Rough figures, taken from calculations and perturbed at random.

[approximate r2SCAN meta-GGA] The lowest energy found relative to the nearest pair (charge +1, 4.24 Å apart) for N on O's site next to a vacancy of O in cubic Sc2O3 (Ia-3) is about 0.22 eV.
When the nitrogen-silicon pair (N<sub>O</sub>–Si<sub>Ga</sub>) in beta-Ga<sub>2</sub>O<sub>3</sub> (C2/m) is treated with approximate r2SCAN meta-GGA, the lowest energy found relative to the nearest pair (charge 0, 4.23 Å apart) is about 0.07 eV.
The approximate r2SCAN meta-GGA result for the lowest energy found relative to the nearest pair (charge -4, 3.89 Å apart) of Mg on Si's site next to Mg on Si's site in β-Si3N4 (P63/m) (remark: Mg_Si–Mg_Si(-4) may not be converged) is -1.13 eV.
Method: approximate r2SCAN meta-GGA; property: lowest energy found relative to the nearest pair (charge -2, 3.61 Å apart); structure: the boron-scandium pair (B<sub>C</sub>–Sc<sub>Si</sub>) in 4H-SiC (P6<sub>3</sub>mc) (remark: B_C–Sc_Si can rearrange into a lower defect); value: about -0.74 eV.
The predicted lowest energy found relative to the nearest pair (charge +1, 3.53 Å apart) for the aluminum-fluorine pair (Al<sub>Ga</sub>–F<sub>O</sub>) in β-Ga<sub>2</sub>O<sub>3</sub> (C2/m), using approximate r2SCAN meta-GGA, is 0.05 eV.
